Estimated by a model fitted to DFT

When a Sc4C3(110) (I-43d)/RbH(110) (Fm-3m) junction is calculated with estimated r2SCAN+rVV10, the work of separation W_sep is 1.15 J m-2.

When Mo(110) on GaN(11−20) is calculated with estimated r2SCAN+rVV10 (remark: this method failed its lab check), the work of separation W_sep is 2.97 J m-2.

When Fm-3m TiC(100) on P43212 Y2Ge2O7(001) is calculated with estimated r2SCAN+rVV10 (remark: this method failed a lab check: work of separation), the work of separation W_sep is 1.14 J m-2.

When a CoGa(110) (Pm-3m)/GaSb(100) (F-43m) junction is calculated with estimated r2SCAN+rVV10 (remark: this method failed a lab check: work of separation), the work of separation W_sep is 1.58 J m-2.

We ran estimated r2SCAN+rVV10 on a Rb2P3(001) (Fmmm)/SiC(110) (F-43m) junction and found that its work of separation W_sep is 0.53 J m-2.

We ran estimated r2SCAN+rVV10 on a TaNi2(001) (I4/mmm)/GeSb2Te4(0001) (R-3m) junction (remark: this method failed a lab check: work of separation) and found that its work of separation W_sep is 1.84 J m-2.

When I4/mcm Ta2Ni(211) on Cmcm Pd3S(110) is calculated with estimated r2SCAN+rVV10, the work of separation W_sep is 4.81 J m-2.

We ran estimated r2SCAN+rVV10 on a Cu2SnTe3(010) (Imm2)/SnF3(110) (Fm-3m) junction (remark: this method failed a lab check: work of separation) and found that its work of separation W_sep is 0.33 J m-2.

We ran estimated r2SCAN+rVV10 on Fm-3m LaSb(100) on Fm-3m GeTe(110) (remark: this method failed a lab check: work of separation) and found that its work of separation W_sep is 0.65 J m-2.

When a SrGeTeO6(11-22) (P312)/GeTe(111) (Fm-3m) junction is calculated with estimated r2SCAN+rVV10, the work of separation W_sep is 1.17 J m-2.

We ran estimated r2SCAN+rVV10 on Mo(110) on OsB2(210) (ruthenium diboride structure) (remark: this method has passed no lab check, and failed one on pairs that react) and found that its work of separation W_sep is 4.55 J m-2.

When Be(0001) on PdCoO2(01−11) is calculated with estimated r2SCAN+rVV10 (remark: this method has passed no lab check, and failed one on pairs that react), the work of separation W_sep is 3.52 J m-2.